Within ML-HSE06, Fe on Mg's site in Mg2BrCl3 (space group R-3m) (remark: further charges may be stable) is found to have a transition level above valence band (+1/0) of 1.62 eV.
An O dopant on a F site (O_F) in rhombohedral KAsF₆ (space group R3̄m, no. 166) was studied in ML-r2SCAN with HSE06 band edges (remark: further charges may be stable), where its transition level above valence band (+1/0) equals 1.42 eV.
Mg vacancy in Mg2Al3In3NiO12 (space group P21) was studied in ML-r2SCAN with HSE06 band edges (remark: further charges may be stable), where its transition level above valence band (+1/0) equals 0.82 eV.
Sc on Mg's site in Mg2TeSe (space group I-42d) was studied in ML-r2SCAN+rVV10 with HSE06 band edges (remark: further charges may be stable), where its transition level above valence band (+1/0) equals 2.40 eV.